# Neural-network predictions for real and hypothetical materials

With ML-rev-vdW-DF2, we obtain for hexagonal SnCuSm3S7 in No. 173 an enthalpy of formation of -1.56 eV per atom.
With ML-r2SCAN+rVV10, we obtain for YB12 (111)/MgBr2 (0001), fit 2 (remark: this method failed a lab check) an interfacial work of separation of 0.25 J/m².
With ML-DFT-r2SCAN, we obtain for MgV4O11 in P6322 (at 300 K) a κ_L (isotopically pure) of 1.54 W/(m K).
With ML-RPBE, we obtain for the (110) surface of MnCo2Rh5 in Amm2 an adsorption energy of atomic nitrogen at the GGA-RPBE level of -0.43 eV.
With ML-DFT-r2SCAN, we obtain for tetragonal Sm2O2Se in No. 84 (evaluated at temperature T = 300 K) a κ_L (isotopically pure) of 8.2 W/(m K).
With ML-r2SCAN+rVV10 with HSE06 band edges, we obtain for RhTe2/ZrNCl monolayer (remark: this method failed a lab check) a Φ_Bn of 0.50 eV.
With ML-r2SCAN with HSE06's shift, we obtain for a-Si0.96Al0.04OxNy (N/(N+O) = 0.15) (remark: a learned potential made the glass; this method failed a lab check) an estimated Tauc-plot optical bandgap of 6.17 eV.
With ML-HSE06+D3, we obtain for HgGa2GeAs4 in I-42m an enthalpy of formation of -0.18 eV per atom.